The following values are all machine-learning estimates of the named functional's results, rather than calculations or measurements. Some random noise has been added.

For a substitutional oxygen impurity at the germanium site next to a substitutional lanthanum impurity at the germanium site in zinc-blende SiGe (ordered alloy), ML-predicted HSE06 gives the binding energy (positive if they attract) (between neutral defects) as 3.2 eV.
At the ML-predicted HSE06 level, the pairing energy for neutral pair from neutral constituents (positive = bound) for a Pt atom occupying a Si lattice site neighboring a N atom occupying a Si lattice site (Pt_Si–N_Si) in zinc blende SiGe (an ordered alloy) is 1.6 eV.
What does ML-predicted HSE06 give for the binding energy Eb (neutral defects, positive = bound) of the strontium–oxygen complex (Sr_Ge–O_Si) in zinc-blende SiGe (F-43m, an ordered alloy)? about 3.7 eV.
System: a vacancy whose nearest neighbours include one As in diamond cubic Si (Fd-3m) with the Ni_i defect attached; functional: ML-predicted HSE06; incremental binding energy (separate cluster and interstitial minus the combined complex, all neutral): about 3.7 eV.
Density functional theory with ML-predicted HSE06 puts the interstitial detachment energy (cost of moving the added interstitial far from the cluster, all species neutral) for the vanadium interstitial trapped by a vacancy decorated with one Zn on adjacent substitutional sites in diamond cubic silicon at about 2.90 eV.
According to ML-predicted HSE06, the binding energy Eb (neutral defects, positive = bound) for the Y-F pair (Y_Si–F_Si) in zinc blende SiGe (F-43m, No. 216, modeled as an ordered alloy) equals 2.4 eV.
For a vacancy whose nearest neighbours include one B and one As in diamond cubic Si, the full dissociation energy (cost of separating the cluster into a vacancy and individual dopants, all neutral) expected from ML-predicted HSE06 is about 2.2 eV.
Evaluating the total binding energy (energy released on assembling the neutral cluster from isolated neutral defects) for a complex of one vacancy and three Zn and one As on adjoining lattice sites in silicon with ML-predicted HSE06 gives 7.15 eV.
